# Approximate values from a learned model

According to ML-r2SCAN, monoclinic Tb4Fe5AgTe7 (Cm) has a volume of 24.8 Å³/atom.
According to ML-r2SCAN, hexagonal PdTa4Se8 (P63/mmc) has an elastic constant (C13) of 33 GPa.